Machine-learning estimates for known or invented materials (not first-principles results)

Formula & Space group & Theory & Result \\
\hline
PbC3Br9F6 & Pnma & ML-r2SCAN & high-frequency dielectric constant 3.14 \\
ordered La3Si0.5Sn0.5AgSe7 & P-1 & ML-HSE06 & high-frequency dielectric constant 7.44 \\
Sr2YNbO6 & I4/m & ML-HSE06 & high-frequency dielectric constant 3.99 \\
CaSr2F6 & P42/mnm & ML-r2SCAN & high-frequency dielectric constant 1.99 \\
Pb2Ta2O7 & Fd-3m & ML-r2SCANh & high-frequency dielectric constant 5.84 \\
SbSeBr & Pnma & ML-HSE06 & high-frequency dielectric constant 8.3 \\
Na2Cs3FeO4 & R3m & ML-r2SCAN+U and HSE06 & high-frequency dielectric constant 3.20 \\
Ra3NiO4 & R3c & ML-HSE06, on the structure from r2SCAN & high-frequency dielectric constant 4.00 \\
Pr3TbO6 & R-3 & ML-r2SCAN & high-frequency dielectric constant 3.91 \\
Ag3VTe2Se2 & Cmm2 & ML-HSE06 & high-frequency dielectric constant 6.46 \\
Tl2GaReAgGeO9 & R3c & ML-r2SCAN & high-frequency dielectric constant 6.73 \\
Li4Al2Ti5Ta4O25 & P1 & ML-HSEsol & high-frequency dielectric constant 4.30 \\
Cu2MgTiSe4 & I-42m & ML-r2SCAN & electronic part of the relative permittivity at the r²SCAN level 9.4 \\
RbLiPbO3 & C2/c & ML-r2SCAN & electronic part of the relative permittivity at the r²SCAN level 3.83 \\
CsScMoP2S9 & P-1 & ML-r2SCAN and r2SCAN+rVV10 & high-frequency dielectric constant 5.22 \\
SnPO4 & C2/m & ML-HSE06 & high-frequency dielectric constant 3.15 \\
Rb3MoO3F3 & R3 & ML-HSE06 & high-frequency dielectric constant 2.38 \\
CeHf3Zr3O14 & P2_1/c & ML-HSE06 & high-frequency dielectric constant 4.63 \\
K2PtC2 & P-3m1 & ML-HSE06 & high-frequency dielectric constant 5.78 \\
Lu4Ag3PS4O6 & P-1 & ML-HSE06 & high-frequency dielectric constant 5.06 \\
Ca3Te4O11 & P-1 & ML-r2SCAN & high-frequency dielectric constant 3.68 \\
Sc4BeSi5O17 & Pc & ML-r2SCAN & electronic part of the relative permittivity at the r²SCAN level 3.24 \\
PaTa3Pb4O14 & P21/m & ML-r2SCAN+U and HSE06 & high-frequency dielectric constant 5.30 \\
FrCsAlF5 & P4/mmm & ML-HSE06 & high-frequency dielectric constant 2.14 \\